Crystal	Space group	Theory	Effective hole mass [m_e]
Y11Ta4TcO28 (yttrium tantalum technetium oxide)	P1	ML-r2SCAN	25
CsBa2Sn2BiCl12	P-1	ML-r2SCAN+rVV10	1.9
In4Sn2IrO12 (indium tin iridium oxide)	C2/c	ML-r2SCAN	4
AgBe4Au7O16 (silver beryllium gold oxide)	C2/m	ML-r2SCAN	3.1
K2Li2CoO4 (potassium lithium cobalt oxide)	P-1	ML-r2SCAN+U	12
ZrSi3S8	P21	ML-r2SCAN+rVV10	2.4
BaAl2H8	P4/mnc	ML-r2SCAN	1.0
WMoTeSe3	P-6m2	ML-r2SCAN+rVV10	0.9
KVSe3	Pnma	ML-r2SCAN+rVV10	1.1
Na3Co2GeIr2RhS9	P21/m	ML-r2SCAN	2.5
Cs4K3NaF8 (cesium potassium sodium fluoride)	P4/nmm	ML-r2SCAN	3.2
Ca3Ce2ThAs6 (calcium cerium thorium arsenide)	C2/m	ML-r2SCAN+rVV10	1.3